Approximate values from a learned model for possibly hypothetical materials (not simulated directly).

Compound, Theory, n-type SBH [eV]
cobalt(0001) on α-cristobalite-structured silica(001), ML-r2SCAN+rVV10 with HSE06 band edges, 3.40
cobalt(0001) on magnesium fluoride (100), ML-r2SCAN+rVV10 with HSE06 band edges, 3.00
Cu3Au(111) on niobium pentoxide (110), ML-r2SCAN+rVV10 with HSE06 band edges, 1.23
chromium(110) on sodium oxide (110), ML-r2SCAN+rVV10 with HSE06 band edges, 0.09
gold(111) on calcium zirconate (001), ML-r2SCAN+rVV10 with HSE06 band edges, 2.66
rhodium(111) on calcium fluoride (110), ML-r2SCAN+rVV10 with HSE06 band edges, 4.77
iron(110) on boron oxide (01−11), ML-r2SCAN+rVV10 with HSE06 band edges, 3.29
tungsten(110) on gallium phosphate (01−12), ML-r2SCAN+rVV10 with HSE06 band edges, 2.50
lead(111) on rutile-structured titanium dioxide (100), ML-r2SCAN+rVV10 with HSE06 band edges, 0.31
ruthenium(0001) on strontium orthotitanate (001), ML-r2SCAN+rVV10 with HSE06 band edges, 0.83
titanium nitride (001) on lithium chloride (110), ML-r2SCAN+rVV10 with HSE06 band edges, 2.65
sodium(110) on potassium bromide (110), ML-r2SCAN+rVV10 with HSE06 band edges, 0.94